Machine-learning estimates, not calculations

α-Al2O3, +2 state of the interstitial Sn atom by ML-r2SCAN → rate-limiting migration barrier 2.63 eV